Estimates for ideal, clean interfaces

Crystal, Theory, Remark, Interface separation energy [J/m2]
P63/mmc Ti3AlC2 (0001)/R-3m SrCN2 (01-12) interface, ML-r2SCAN+rVV10, this method failed a lab check: work of separation, 1.38